{"formula": "IrSb3S6", "sg": "P42/m", "xc": "ML-r²SCAN+rVV10", "conduction-band effective mass [mₑ]": 0.51}
{"formula": "K₂Al₄O₇", "sg": "P1̄, No. 2", "xc": "ML-DFT-r2SCAN", "conduction-band effective mass [mₑ]": 0.46}
{"formula": "PrSm3Co3RhO12", "sg": "C2/c", "xc": "ML-r²SCAN+U", "conduction-band effective mass [mₑ]": 2.9}
{"formula": "Rb₂AgPu₃O₁₂", "sg": "C2/m, No. 12", "xc": "ML-DFT-r2SCAN", "conduction-band effective mass [mₑ]": 3.6}